These calculated values have been blurred a little, so none is exact.

Turning to a substitutional Si impurity (Al or Ga site) at the Al0.5Ga0.5As/GaAs(001) interface (1.56×10¹⁴ cm⁻²), the approximate r²SCAN E_seg (relative to bulk Al0.5Ga0.5As) amounts to -0.01 eV.
This section concerns GaAs0.875P0.125/Al0.3125Ga0.6875As on GaAs(110), whose VBM of the first layer relative to the second layer in approximate HSE06 with spin–orbit coupling is 0.1 eV.
The value we adopt for the approximate r2SCAN with hybrid band edges CBM of the insulator relative to the semiconductor of an a-Be2Y2O5 gate dielectric on monolayer WSe2 (remark: a learned potential made the glass; this method failed its lab check) is 2.63 eV.
Property: binding energy (Ca_Al^0 + Mg_Al^0 ⇌ (Ca_Al–Mg_Al)^0, positive if bound); system: the Mg_Al–Ca_Al pair in α-aluminum(III) oxide (R-3c); approximate PBE0 value: 0.68 eV.
Applied to Ga on Si's site next to a vacancy of C in 4H-SiC (P63mc), approximate HSE gives the (0/+) donor level above the valence band as about 2.2 eV.
This section concerns the Ta_Hf–S_O pair in monoclinic hafnium(IV) oxide (P2_1/c) (remark: a level of S_O–Ta_Hf may be missing), whose binding energy (neutral pair from neutral constituents, positive if bound) in approximate HSE is 0.17 eV.
Within approximate r²SCAN, the E_seg (relative to bulk In0.5Al0.5As) for a substitutional Te impurity (As or P site) at the In0.5Al0.5As/InP(001) interface (1.43×10¹⁴ cm⁻²) comes to -0.11 eV.
For the (0/+) donor level above the valence band for Mg on Sc's site next to a vacancy of O in cubic Sc2O3 (Ia-3), the approximate r²SCAN value is about 3.52 eV.
Our approximate HSE06 with spin–orbit coupling estimate of the electron injection barrier shift for substitutional Ga on Si site 1 (3 Ge and 1 Si neighbours) in plane 3 of the a-Ti0.50(Si,Ge)0.50/Si0.5Ge0.5 contact (wide sample 7) is 0.22 eV.
At the approximate r2SCAN+rVV10 with HSE06 band edges level, the CBM of the top layer relative to the bottom layer for a SnS/BiClTe heterobilayer is 1.5 eV.
